Estimates from a network trained on simulations for possibly hypothetical materials (not first-principles results).

When N (R-3) is calculated with ML-r²SCAN+rVV10, the vib. free energy (50 K) is 93 meV per atom.

When BaMgSn (Pnma) is calculated with ML-r2SCAN, the vib. free energy (50 K) is 20 meV per atom.

We ran ML-r2SCAN on RaCaO$_{2}$ (Pnma) and found that its vib. free energy (50 K) is 42 meV per atom.

We ran ML-r²SCAN+rVV10 on Ra5SeS4 (Immm) and found that its vib. free energy (50 K) is 20 meV per atom.

When CaTiO$_{3}$ (R-3) is calculated with ML-r²SCAN+U, the vib. free energy (50 K) is 68 meV per atom.

We ran ML-r2SCAN on Zr$_{3}$Hf$_{7}$O$_{20}$ (Cmmm) and found that its vib. free energy (50 K) is 67 meV per atom.

We ran ML-r2SCAN on LiScSe$_{2}$ (R-3m) and found that its vib. free energy (50 K) is 31 meV per atom.

When Sr$_{2}$(SO$_{4}$)(OH)$_{2}$ (C2/c) is calculated with ML-r2SCAN, the vib. free energy (50 K) is 118 meV per atom.

When SrCu(CO$_{3}$)F$_{2}$ (P6$_{3}$/m) is calculated with ML-r2SCAN, the vib. free energy (50 K) is 79 meV per atom.

We ran ML-r²SCAN+rVV10 on perovskite ScYO$_{3}$ and found that its vib. free energy (50 K) is 64 meV per atom.

When Cs2Ca3Mg3Sn4Au2 (C2/m) is calculated with ML-r2SCAN, the vib. free energy (50 K) is 21 meV per atom.

We ran ML-r2SCAN on V$_{2}$FePdBi$_{2}$ (I-42d) and found that its vib. free energy (50 K) is 27 meV per atom.

When FeHfO$_{4}$ (Pbcn) is calculated with ML-r²SCAN+U, the vib. free energy (50 K) is 67 meV per atom.

When BaCaF$_{4}$ (C2) is calculated with ML-r2SCAN, the vib. free energy (50 K) is 40 meV per atom.

We ran ML-r2SCAN on MnPt$_{3}$Cu (Cmcm) and found that its vib. free energy (50 K) is 26 meV per atom.

We ran ML-r2SCAN on AgFeCr4Se4S4 (F-43m) and found that its vib. free energy (50 K) is 37 meV per atom.

When BaErO(AsO$_{4}$) (C2/c) is calculated with ML-r2SCAN, the vib. free energy (50 K) is 63 meV per atom.

When YAlInGaO6 (P21) is calculated with ML-r2SCAN, the vib. free energy (50 K) is 70 meV per atom.

When Zr3ReO7 (C2221) is calculated with ML-r2SCAN, the vib. free energy (50 K) is 66 meV per atom.

When Zr$_{2}$FePdTl$_{2}$ (I-42d) is calculated with ML-r2SCAN, the vib. free energy (50 K) is 24 meV per atom.

When Sr$_{3}$Al$_{2}$As$_{4}$ (C2/c) is calculated with ML-r2SCAN, the vib. free energy (50 K) is 30 meV per atom.

When Te$_{4}$Pd$_{18}$PtAu (Imm2) is calculated with ML-r2SCAN, the vib. free energy (50 K) is 21 meV per atom.

We ran ML-r2SCAN on Lu$_{2}$Ga$_{12}$Sn$_{3}$Te$_{9}$S$_{10}$ (Cc) and found that its vib. free energy (50 K) is 29 meV per atom.

When Sr$_{2}$Bi$_{2}$O$_{2}$Se$_{3}$ (C2/m) is calculated with ML-r2SCAN, the vib. free energy (50 K) is 29 meV per atom.

We ran ML-r²SCAN+rVV10 on KSrPO$_{4}$ (Pnma) and found that its vib. free energy (50 K) is 75 meV per atom.

We ran ML-r2SCAN on Co$_{3}$Pd$_{5}$ (Cmmm) and found that its vib. free energy (50 K) is 28 meV per atom.

We ran ML-r²SCAN+rVV10 on TlBr3 (C2/m) and found that its vib. free energy (50 K) is 14 meV per atom.

When Pd$_{2}$Rh$_{3}$ (I4$_{1}$/acd) is calculated with ML-r2SCAN, the vib. free energy (50 K) is 29 meV per atom.

When LaTiGaPd$_{3}$Rh (F-43m) is calculated with ML-r2SCAN, the vib. free energy (50 K) is 23 meV per atom.

We ran ML-r2SCAN on Zn9SnS10 (C2) and found that its vib. free energy (50 K) is 36 meV per atom.

We ran ML-r2SCAN on Sb$_{2}$O(SO$_{4}$)$_{2}$ (P4$_{1}$2$_{1}$2) and found that its vib. free energy (50 K) is 84 meV per atom.

We ran ML-r2SCAN on Hf$_{2}$GaSiN$_{5}$ (Fddd) and found that its vib. free energy (50 K) is 79 meV per atom.